Estimates, from a fitted model

Columns: ML-estimated energy gap [electron volts]; ML-estimated volume per atom [Å³]; ML-estimated thermal expansion coefficient [10⁻⁶/K]; ML-estimated dielectric constant
Pr3Cd10SnAs2P9 is 0.76, 23.5, 12, 23.2
AgInGeS4 is 2.58, 23.4, 8.0, 9.4
Li0.85Zn0.15NbO3 is 3.71, 10.77, 13, 34.9
Bi4Cs3Se8Tl is 0.77, 33.8, 22, 42.4
RbPPbSe0.24O3.76 is 3.46, 17.62, 21, 15.6
LaIn4AgS8 is 1.79, 23.0, 12, 16.1
Rb3In0.9Al0.1Sb2 (C2/c) is 0.89, 41.5, 28, 11.3
Yb4Ba6B14O33 is 3.80, 12.60, 10, 9.3